Estimates from a network trained on simulations for possibly hypothetical materials (not calculations)

compound, space group, method, remark, result
Ti-terminated Ti₂AlN (0001)–Ni (111) interface, -, ML-r2SCAN+rVV10, this method failed a lab check, angle of contact 1 °
Sc₃Pd₄Sn₄, "P1, No. 1", ML-r2SCAN, -, "ε″ (interband, 1.25 eV) 25"